Output of a DFT surrogate for known or invented materials (not simulated directly).

Al8Co3Ni3Se2 (P4mm, tetragonal) by ML-DFT (r2SCAN) -> formation energy -0.6 eV per atom
Cu2CdSiS4(110) covered by SnSe(100) [Pnma] by ML-r2SCAN+rVV10 with HSE06 band edges -> valence offset (film less substrate) 0.5 eV